Neural-network predictions for materials that may not exist (not calculations)

fcc Cu(100)/cubic InSb(100) interface
functional: ML-r2SCAN+rVV10 with HSE06 band edges
remark: this method failed a lab check
electron barrier: -0.02 eV

ordered GaSe0.5S0.5 (No. 187)
functional: ML-r2SCAN+rVV10
mean electron mass: 0.38 electron masses